formula  space group  system  theory  remark  result
AlP(100) grown on Sr2TiO4(001)  -  -  ML-r2SCAN+rVV10 with HSE06 band edges  -  VBO (film − the substrate) 2.65 eV
LiF(100) grown on CaMg2N2(10-11), fit 2  -  -  ML-r2SCAN+rVV10 with HSE06 band edges  -  VBO (film − the substrate) -6.13 eV
Mn6Ni5Rh  Cmmm  -  ML-r2SCAN  -  shear modulus 85 GPa
C10H12HfN3O2  Pc  -  ML-r2SCAN+rVV10  -  effective mass of electrons 7.3 m0
MnCoAl2  I4/mmm  (111) surface  ML-r2SCAN  -  E_vac − E_F 4.16 eV
PbTe(100) grown on BiOCl(001)  -  -  ML-r2SCAN+rVV10 with HSE06 band edges  -  VBO (film − the substrate) 3.50 eV
junction between Al0.75Ga0.25As0.625Sb0.375 and Al0.75Ga0.25As0.5625Sb0.4375, pseudomorphic on InP(001)  -  -  ML-HSE06 + spin-orbit coupling  this method failed a lab check  CBO (second layer − the first layer) 0.03 eV
Ar(111) grown on LaN(100)  -  -  ML-r2SCAN+rVV10 with HSE06 band edges  -  VBO (film − the substrate) -7.25 eV